ML-HSE06+SOC gives the interface of GaAsP (P content 25%) with AlGaP (Al content 81.25%), (001) orientation, at the in-plane lattice constant of GaAs (remark: this method failed a lab check) a conduction-band offset (Al0.8125Ga0.1875P minus GaAs0.75P0.25) of -0.38 eV.

ML-r2SCAN meta-GGA predicts that Y3Zr/amorphous Al2O3 (remark: a learned potential made the glass; this method failed a lab check) has a metal gate effective work function of 3.42 eV.

ML-r2SCAN meta-GGA predicts that TiBa/amorphous HfSiO4 (remark: a learned potential made the glass) has a work of separation W_sep without relaxation of 2.49 J m⁻².

ML-r2SCAN meta-GGA gives Ni2TeO5 (No. 15) an optical dielectric constant of 4.79.

an ML model of the study of adsorption in HSE06+D4 (starting from r2SCAN's structures) gives the (100) surface of PdPS (P213) a HSE06-D4 E_ad of Cl of -0.57 eV.

ML-r2SCAN+rVV10 predicts that a (010)-oriented surface of CaBiGaCeO6 (No. 7) has a γ_surf of 1.12 J m⁻².

ML-r2SCAN+rVV10 predicts that Am9Rh5Se6O10 (No. 166) has an estimated energy gap of 0.00 eV.

an ML model of a dielectric-dependent hybrid+SOC gives the interface of β-Al0.75In0.25GaO3 with β-AlGaO3, (001) orientation, at the in-plane lattice constant of β-In2O3 (remark: this method failed a lab check) a conduction-band offset (β-AlGaO3 minus β-Al0.75In0.25GaO3) of 0.29 eV.

ML-HSE06 hybrid DFT predicts that Sr2Mn6Sn3O17 (No. 15) has an estimated energy gap of 2.96 eV.

ML-r2SCAN meta-GGA predicts that MgGaO(BO3) (Pnma) (remark: without LO-TO splitting) has a top zone-centre optical mode of 1424 cm^-1.

ML-r2SCAN meta-GGA gives the amorphous SiO2/HfO2 interface modified by an oxide layer of 75 at.% Lu and 25 at.% Y on a cation basis (remark: a learned potential made the glass; this method failed a lab check; the HfO2 is largely crystalline) a gate threshold voltage shift of -0.270 V.

ML-r2SCAN meta-GGA predicts that PdSiSe3 (C2/m) has an ε_∞ (r2SCAN) of 7.78.

ML-r2SCAN meta-GGA gives Co32Si15C (No. 8) an estimated energy gap of 0.00 eV.

ML-r2SCAN meta-GGA gives amorphous Si88Mg12 oxynitride with 21% N (remark: a learned potential made the glass) an estimated band gap including tail states of 3.82 eV.

ML-HSE06 hybrid DFT gives Cu2Ge3O8 (No. 212) an estimated energy gap of 4.02 eV.

ML-r2SCAN meta-GGA gives the Si(001)–VIr interface, with Sc segregation an interfacial energy of 0.08 J m⁻².

ML-r2SCAN+rVV10 with HSE06 band edges predicts that Pmc21 InGaN2(100) [wurtzite (11-20)] on R-3m KLuS2(0001) has a valence-band offset (InGaN2 minus KLuS2) of -1.37 eV.

ML-r2SCAN meta-GGA predicts that YIn15O24 (No. 6) has an estimated energy gap of 1.61 eV.

ML-r2SCAN+rVV10 gives the Nb3SBr7 homobilayer (remark: this method failed a lab check) a work of separation W_sep of 0.248 J m⁻².

ML-r2SCAN+U and HSE06 gives FeGd3O8 (No. 8) an ε_s of 14.8.

ML-r2SCAN+rVV10 gives Ba3Na3LaTm2I12Br6 (No. 14) (at a temperature of 300 K) an isotopically pure lattice thermal conductivity of 0.314 W/mK.

ML-r2SCAN+U predicts that a (100)-oriented surface of TbTeO3 (No. 62) (from the bulk band edges) (remark: 4f levels left out) has an IP of 4.98 eV.

ML-r2SCAN meta-GGA predicts that Mn9As2Se6 (Pmm2) has an ε_∞ (r2SCAN) of 8.1.

an ML model of the study of a defect (r2SCAN, against HSE06's band edges, with one trapped carrier's self-interaction removed) gives a magnesium atom occupying a beryllium lattice site in Be3Cd3Te7RuSe (No. 33) (remark: further charges may be stable) a defect formation energy at mid-gap under the most favorable growth conditions of 0.15 eV.